1. cubic HoHg (110) on a hexagonal BaAgP (11-20) substrate: ML-r²SCAN+rVV10 with HSE06 band edges (remark: this method failed a lab check; 4f levels left out) electron barrier 0.2 eV
2. tetragonal Mo3B2 (201) on a cubic ScNiSb (110) substrate: ML-r²SCAN+rVV10 with HSE06 band edges (remark: this method failed a lab check) electron barrier 0.2 eV
3. hexagonal Ti2AlC (0001) on a cubic NaCl (100) substrate: ML-r²SCAN+rVV10 with HSE06 band edges (remark: this method failed a lab check) electron barrier 0.8 eV
4. orthorhombic Ru5Si3 (100) on a rhombohedral GeTe (11-20) substrate: ML-r²SCAN+rVV10 with HSE06 band edges (remark: this method failed a lab check) electron barrier 0.6 eV
5. orthorhombic NiGe (011) on a cubic K2Pt (111) substrate: ML-r²SCAN+rVV10 with HSE06 band edges (remark: this method failed a lab check) electron barrier 0.4 eV
6. hexagonal TaSi2 (10-10) on an orthorhombic CuSbS2 (001) substrate: ML-r²SCAN+rVV10 with HSE06 band edges (remark: this method failed a lab check) electron barrier 0.7 eV
7. Fm-3m Ac(111) on P-3m1 SrMg2P2(0001): ML-r²SCAN+rVV10 with HSE06 band edges (remark: this method failed a lab check) electron barrier 0.3 eV
8. hexagonal Zr2InN (0001) on a hexagonal AlN (10-10) substrate: ML-r²SCAN+rVV10 with HSE06 band edges (remark: this method failed a lab check) electron barrier 2.4 eV